{"formula": "Co3NiSi", "sg": "P213, #198", "case": "(110) surface plane", "xc": "ML-RPBE", "*COOH adsorption energy ΔE from RPBE [eV]": -0.9}
{"formula": "amorphous Al2O3-Nb2O5 (molar ratio 57:43)", "xc": "ML-r²SCAN+rVV10", "remark": "a learned potential made the glass", "modulus of elasticity [GPa]": 112}
{"formula": "ZnTe(001) with a Eu overlayer", "xc": "ML-DFT-r2SCAN", "interfacial energy γ [J m-2]": -4.1}
{"formula": "MnHAsO4·H2O", "sg": "P21, #4", "xc": "ML-r²SCAN+U+rVV10", "B0 [GPa]": 48}
{"formula": "amorphous Ge79Al21 oxynitride with 29% N", "xc": "ML-DFT-r2SCAN", "remark": "a learned potential made the glass", "static dielectric constant": 9}
{"formula": "Np2SnI3Cl3", "sg": "P3m1, #156", "xc": "ML-r²SCAN+rVV10", "estimated band gap [eV]": 1.1}
{"formula": "amorphous Zn0.58Ba0.42O0.9N0.07", "xc": "ML-r²SCAN with HSE06's shift", "remark": "a learned potential made the glass; this method failed a lab check", "estimated optical band gap (Tauc) [eV]": 2.8}
{"formula": "FePdPtCu", "sg": "I-4m2", "xc": "ML-DFT-r2SCAN", "shear modulus of elasticity [GPa]": 73}